Estimates from a network trained on simulations (not first-principles results).

* CuPN<sub>2</sub> (110) covered by LuS (100), lattice match 2: ML-r²SCAN+rVV10 with HSE06 band edges (remark: this method failed a lab check) barrier height Φ<sub>Bn</sub> 2.02 eV
* CdF<sub>2</sub> (110) covered by Pd<sub>4</sub>Se (001), lattice match 2: ML-r²SCAN+rVV10 with HSE06 band edges (remark: this method failed a lab check) barrier height Φ<sub>Bn</sub> 0.97 eV